At the ML-r2SCAN+U level, CuMgO2 (space group Cmmm) shows an estimated electronic band gap of 1.11 eV.
At the ML-r2SCAN meta-GGA level, Nd2Cd3B2TeO12 (space group Pm) shows a ΔH_f of -2.27 eV atom⁻¹.
At the ML model of a dielectric-dependent hybrid+SOC level, the junction between NaSbO3 and LaSc0.5Ga0.5O3, coherently strained to (001)-oriented LaScO3 (remark: this method failed a lab check) shows a CBO (LaGa0.5Sc0.5O3 − NaSbO3) of 3.95 eV.
At the ML-r2SCAN+rVV10 with HSE06 band edges level, a magnesium atom occupying a zinc lattice site (MgZn) in Ca2ZnSbP (space group P2_1/m) (optimal growth conditions for forming the defect) (remark: further charges may be stable) shows a midgap formation energy of 0.53 eV.
According to ML-r2SCAN meta-GGA, a dilute Ru solute in bcc columbium has a heat of solution ΔH_sol from the pure element of -1.14 eV.
At the ML-r2SCAN+U level, NaMn2FeO6 (space group C2/m) shows a hole effective mass m_p* of 4.7 m_0.
According to an ML model of a dielectric-dependent hybrid+SOC, the junction between CaHf0.75Zr0.25O3 and Pb0.5Sr0.5HfO3, coherently strained to (001)-oriented SrTiO3 (remark: this method failed a lab check) has a CBO (Sr0.5Pb0.5HfO3 − CaZr0.25Hf0.75O3) of -1.44 eV.
At the ML-r2SCAN meta-GGA level, W4Ni5Pt9 (space group P63/mmc) shows a modulus of rigidity (G) of 106 GPa.
According to ML-r2SCAN+U, MnTe2O5 (space group Pnma) has a m_e* of 1.44 m_0.
According to ML-r2SCAN+rVV10 with HSE06 band edges, ZrRu(100) [Pm-3m] on top of SrF2(111) [Fm-3m] (remark: this method failed a lab check) has a φ_Bn of 2.09 eV.
According to ML-r2SCAN meta-GGA, HfMn on amorphous HfO2 (remark: a learned potential made the glass) has a W_sep (unrelaxed) of 3.61 J/m^2.
According to ML-r2SCAN meta-GGA, amorphous Sc0.45Si0.38Al0.17O1.69 (remark: a learned potential made the glass) has an estimated bandgap energy with band tails included of 4.26 eV.
According to an ML model of a dielectric-dependent hybrid+SOC, the junction between SrTi0.25Hf0.75O3 and Ba0.5Pb0.5Zr0.75Ge0.25O3, coherently strained to (001)-oriented LaScO3 (remark: this method failed a lab check) has a VBO (SrHf0.75Ti0.25O3 − Ba0.5Pb0.5Zr0.75Ge0.25O3) of -0.76 eV.
According to ML-HSE06+SOC, the junction between Sn0.125Ge0.875 and Al0.8125In0.1875Sb, coherently strained to (001)-oriented InAs (remark: this method failed a lab check) has a CBO (In0.1875Al0.8125Sb − Ge0.875Sn0.125) of 1.16 eV.
At the ML-RPBE level, As7Se4 (010) (space group P2_12_12) shows a *OH adsorption energy ΔE from RPBE of 0.57 eV.
According to an ML model of the study of a defect (r2SCAN, against HSE06's band edges), interstitial Al in Ba2ZrO4 (space group I4/mmm) (remark: further charges may be stable) has a mid-gap defect formation energy in the most favourable chemical-potential limit of -0.49 eV.
According to ML-r2SCAN+rVV10, amorphous Ge33Se57S10 (remark: a learned potential made the glass) has a Young's modulus (Y) of 15.7 GPa.
At the ML-r2SCAN+rVV10 level, the (131) surface of ZrS3 (space group Cmcm) (from the bulk band edges) shows a valence band maximum below the vacuum level of 5.98 eV.
According to ML-HSE06 on a learned potential's paths, silicon vacancy diffusion in Zr6Si2O15 (space group Cm) (ion charge: 2, path: the easiest) has an activation barrier for hopping of 2.59 eV.
According to ML-r2SCAN+rVV10 with HSE06 band edges, the BaAgP(10-10) [P6_3/mmc]/SnO2(101) [P4_2/mnm] interface has a VBO (BaAgP − SnO2) of 3.27 eV.
At the ML-r2SCAN+rVV10 level, Ce(001) on top of Ti-terminated Ti2AlN(0001) (remark: this method failed a lab check) shows an ideal work of separation of 3.25 J/m^2.
At the ML-r2SCAN meta-GGA level, TiSi in contact with AlSb(110) shows a specific interfacial energy of 1.28 J/m^2.
According to an ML model of the study of a defect (r2SCAN, against HSE06's band edges), an iron atom occupying a gallium lattice site (FeGa) in Ga3AlP4 (space group I-42m) (remark: further charges may be stable) has a mid-gap defect formation energy in the most favourable chemical-potential limit of 1.37 eV.
According to ML-r2SCAN meta-GGA, amorphous Si56La44 oxynitride with 10% N (remark: a learned potential made the glass) has an estimated bandgap energy with band tails included of 3.85 eV.
According to ML-r2SCAN meta-GGA, the amorphous SiO2/HfO2 interface modified by an oxide layer of 50 at.% Ba and 50 at.% Nd on a cation basis (remark: a learned potential made the glass; this method failed a lab check; the HfO2 is largely crystalline) has a ΔV_T of -1.039 V.
According to an ML model of a learned potential, amorphous S0.61Si0.23Sb0.16 has a volumetric mass density of 2.41 g/cm³.
According to ML-r2SCAN meta-GGA, CoIr3As2 (space group Ibam) has a ΔH_f of -0.03 eV atom⁻¹.
According to ML-r2SCAN+rVV10, amorphous Ba89C11 oxide (remark: a learned potential made the glass) has a volumetric mass density of 5.43 g/cm³.
According to ML-GGA-PBEsol, Rh3Ge7 (space group Im-3m) has a modulus of rigidity (G) of 72 GPa.
According to ML-r2SCAN meta-GGA, amorphous Si62Al26Sr12 oxynitride with 9% N (remark: a learned potential made the glass) has an energy of formation per atom of -2.84 eV atom⁻¹.
According to ML-r2SCAN meta-GGA, YPt4Hf6 (space group I-42m) has an estimated electronic band gap of 0.00 eV.
According to ML-r2SCAN meta-GGA, a dilute S solute in elemental ruthenium (space group P6_3/mmc) has a heat of solution ΔH_sol from the pure element of 1.65 eV.